- rhombohedral Ba₃Mg₉Sb₈ [R-3c, rhombohedral]: ML-r2SCAN+rVV10 shifted to the HSE06 gap onset of direct absorption at 1 per μm 1.7 eV
- triclinic AgBi₂Br₇ [P-1, triclinic]: ML-r2SCAN+rVV10 shifted to the HSE06 gap onset of direct absorption at 1 per μm 3.4 eV
- tetragonal KNaFeTaO₅ [P4/nmm, tetragonal]: ML-r2SCAN shifted to the HSE06 gap onset of direct absorption at 1 per μm 4.2 eV
- triclinic KAsH [P1, triclinic]: ML-r2SCAN+rVV10 shifted to the HSE06 gap onset of direct absorption at 1 per μm 2.3 eV
- C10H14Hf8O2 [P-1]: ML-r2SCAN+rVV10 shifted to the HSE06 gap onset of direct absorption at 1 per μm 2.0 eV
- monoclinic K₃TiF₇ [Cm, monoclinic]: ML-r2SCAN shifted to the HSE06 gap onset of direct absorption at 1 per μm 6.5 eV
- triclinic Ca₁₂H₁₇ClO₃ [P-1, triclinic]: ML-r2SCAN+rVV10 shifted to the HSE06 gap onset of direct absorption at 1 per μm 4.6 eV
- monoclinic BiBaS [C2/m, monoclinic]: ML-r2SCAN shifted to the HSE06 gap with spin–orbit coupling onset of direct absorption at 1 per μm 0.8 eV